Values estimated by a neural network (not calculations)

According to ML-DFT (r2SCAN), KBiCr2O8 (I-4, No. 82) (300 K) has an ω at 50% κph accumulation of 57.8 cm^-1.
At the ML-DFT (r2SCAN) level, Nd3(TeO6)(BO3) (P63) (at 300 K) shows an ω at 50% κph accumulation of 51.3 cm^-1.
According to ML-DFT (r2SCAN), Ag3Bi4Mo3W2AuO23 (I-42m, No. 121) (300 K) has an ω at 50% κph accumulation of 40.2 cm^-1.
At the ML-r2SCAN+rVV10 level, RbLaPo2 (R-3m) (at 300 K) shows an ω at 50% κph accumulation of 35.7 cm^-1.
According to ML-r2SCAN+rVV10, Ba5OS4 (Immm, No. 71) (300 K) has an ω at 50% κph accumulation of 35.1 cm^-1.
At the ML-DFT (r2SCAN) level, K6SbMo2PO14 (P2_1, No. 4) (300 K) shows an ω at 50% κph accumulation of 34.2 cm^-1.
At the ML-DFT (r2SCAN) level, HfAl3Pb2F21 (Cmmm, No. 65) (300 K) shows an ω at 50% κph accumulation of 51.2 cm^-1.
At the ML-r2SCAN+rVV10 level, MgInAsSe (P-42m) (at 300 K) shows an ω at 50% κph accumulation of 40.5 cm^-1.
According to ML-DFT (r2SCAN), Os2OCl8 (C2/m) (at 300 K) has an ω at 50% κph accumulation of 34.4 cm^-1.
According to ML-DFT (r2SCAN), Ni2Br3ClO12 (Pmmm, No. 47) (300 K) has an ω at 50% κph accumulation of 46.1 cm^-1.
According to ML-DFT (r2SCAN), NaYMgWO6 (Pmn2_1, No. 31) (300 K) has an ω at 50% κph accumulation of 56.6 cm^-1.
According to ML-DFT (r2SCAN), Ca3Al2N4 (C2/c) (at 300 K) has an ω at 50% κph accumulation of 79.0 cm^-1.
According to ML-DFT (r2SCAN), SrBi2O4 (Pbam, No. 55) (300 K) has an ω at 50% κph accumulation of 38.3 cm^-1.
According to ML-DFT (r2SCAN), CuFeCr4Se4Te4 (F-43m, No. 216) (300 K) has an ω at 50% κph accumulation of 35.8 cm^-1.
At the ML-r2SCAN+rVV10 level, ZnHgCd2Se4 (C2, No. 5) (300 K) shows an ω at 50% κph accumulation of 23.8 cm^-1.
At the ML-DFT (r2SCAN) level, CdZnO2 (Pna2_1, No. 33) (300 K) shows an ω at 50% κph accumulation of 48.0 cm^-1.
According to ML-r2SCAN+U, Li3Co5Ge6O20 (P1, No. 1) (300 K) has an ω at 50% κph accumulation of 65.2 cm^-1.
At the ML-r2SCAN+rVV10 level, ErBr3 (C2/m, No. 12) (300 K) shows an ω at 50% κph accumulation of 23.5 cm^-1.
At the ML-r2SCAN+U level, Sr4MnTiO8 (P2_1/m, No. 11) (300 K) shows an ω at 50% κph accumulation of 67.2 cm^-1.
According to ML-r2SCAN+rVV10, LuCoBi2Cl12 (R3, No. 146) (300 K) has an ω at 50% κph accumulation of 21.3 cm^-1.
At the ML-r2SCAN+rVV10 level, Cs3AsSeS3 (R3c, No. 161) (300 K) shows an ω at 50% κph accumulation of 19.2 cm^-1.
At the ML-r2SCAN+rVV10 level, MgPO2S (C2/c, No. 15) (300 K) shows an ω at 50% κph accumulation of 74.8 cm^-1.
At the ML-r2SCAN+rVV10 level, Pb2AlAuTe2S3 (P1, No. 1) (300 K) shows an ω at 50% κph accumulation of 23.3 cm^-1.
According to ML-DFT (r2SCAN), CaMg5P4 (P-3m1, No. 164) (300 K) has an ω at 50% κph accumulation of 90 cm^-1.
At the ML-DFT (r2SCAN) level, Hf3ZrAs4O18 (Cmce, No. 64) (300 K) shows an ω at 50% κph accumulation of 56.2 cm^-1.
At the ML-DFT (r2SCAN) level, MnIn2Se3S (P1, No. 1) (300 K) shows an ω at 50% κph accumulation of 31.2 cm^-1.
At the ML-r2SCAN+U level, CrV(P2O7)2 (P1, No. 1) (300 K) shows an ω at 50% κph accumulation of 67.8 cm^-1.
According to ML-r2SCAN+rVV10, Sr5Bi3F (I4/mcm, No. 140) (300 K) has an ω at 50% κph accumulation of 30.6 cm^-1.
According to ML-DFT (r2SCAN), Dy2MgS4 (I4/mmm) (at 300 K) has an ω at 50% κph accumulation of 44.4 cm^-1.
At the ML-DFT (r2SCAN) level, PrGd4YCl2O8 (C2/c) (at 300 K) shows an ω at 50% κph accumulation of 47.4 cm^-1.
According to ML-DFT (r2SCAN), KAgZrSeO2 (P2_1/m, No. 11) (300 K) has an ω at 50% κph accumulation of 46.1 cm^-1.
According to ML-r2SCAN+rVV10, Ge5OSe4 (C2, No. 5) (300 K) has an ω at 50% κph accumulation of 33.3 cm^-1.